Rough figures, taken from calculations and perturbed at random.

The pair binding energy (Al(Zr)^1- + v(O)^0 -> (Al(Zr)-v(O))^1-, isolated defects minus complex) that approximate r2SCAN assigns to the Al(Zr)–v(O) center in HfZrO4 (Pc, No. 7, an ordered alloy) is about 0.2 eV.
The value we adopt for the approximate r2SCAN pair binding energy (Ba(Hf)^0 + N(O)^3+ -> (Ba(Hf)-N(O))^3+, isolated defects minus complex) of the Ba(Hf)–N(O) center in monoclinic HfO2 (remark: the host may rearrange around Ba_Hf–N_O(+3); the host may rearrange around Ba_Hf(0); the host may rearrange around N_O(+3)) is about 3.56 eV.
The value we adopt for the approximate HSE06 pair binding energy (Sr(Hf)^2- + H(i)^1+ -> (Sr(Hf)-H(i))^1-, isolated defects minus complex) of Sr on Hf's site next to interstitial H in monoclinic HfO2 (P21/c) is 0.21 eV.
At the approximate HSE06 level, the pair binding energy (Mg(Ti)^2- + H(i)^1+ -> (Mg(Ti)-H(i))^1-, isolated defects minus complex) for Mg on Ti's site next to interstitial H in anatase TiO2 (I41/amd) is 0.81 eV.
